{"compound": "Y2Pt4ZnSi3", "space_group": "P-4m2", "method": "ML-r²SCAN", "reflectance at the dip minimum [%]": 34.6}
{"compound": "IrCu4", "space_group": "P21/c", "method": "ML-r²SCAN", "reflectance at the dip minimum [%]": 57.7}
{"compound": "Ag₁₂Ga₁₅Rh₃ScSn₂", "space_group": "P4/mmm", "method": "ML-r²SCAN", "reflectance at the dip minimum [%]": 63.8}
{"compound": "Pd₂PtAu₃ intermetallic", "space_group": "P-1", "method": "ML-r²SCAN", "reflectance at the dip minimum [%]": 54.1}
{"compound": "HfPt8Cu2", "space_group": "Pbcn", "method": "ML-r²SCAN", "reflectance at the dip minimum [%]": 58.2}
{"compound": "hafnium chromium bismuth nitride (Hf₂CrBiN₂)", "space_group": "P-3m1", "method": "ML-r²SCAN", "reflectance at the dip minimum [%]": 46.6}
{"compound": "Ti₂TaNi₉ intermetallic", "space_group": "P4/mmm", "method": "ML-r²SCAN", "reflectance at the dip minimum [%]": 60.6}
{"compound": "calcium palladium platinum boride (CaPd₂PtB)", "space_group": "P4mm", "method": "ML-r²SCAN", "reflectance at the dip minimum [%]": 50.7}
{"compound": "barium lanthanum gold silicide (BaLaAuSi₃)", "space_group": "Fmmm", "method": "ML-r²SCAN", "reflectance at the dip minimum [%]": 40.8}
{"compound": "Ca6ZrVZnGa4Pt9", "space_group": "Pmmn", "method": "ML-r²SCAN", "reflectance at the dip minimum [%]": 42.9}
{"compound": "NbVBRh4", "space_group": "I4mm", "method": "ML-r²SCAN", "reflectance at the dip minimum [%]": 56.8}
{"compound": "barium copper silver germanide (Ba₂CuAg₃Ge₄)", "space_group": "Pm", "method": "ML-r²SCAN", "reflectance at the dip minimum [%]": 33.9}
{"compound": "Ca3Ag2Au4", "space_group": "C2/m", "method": "ML-r²SCAN", "reflectance at the dip minimum [%]": 53.9}
{"compound": "RePdRhAl intermetallic", "space_group": "F-43m", "method": "ML-r²SCAN", "reflectance at the dip minimum [%]": 47.0}
{"compound": "Sc5Ru3", "space_group": "P63/mcm", "method": "ML-r²SCAN", "reflectance at the dip minimum [%]": 53.3}
{"compound": "Cu3Au3Se8", "space_group": "R-3m", "method": "ML-r²SCAN", "reflectance at the dip minimum [%]": 35.2}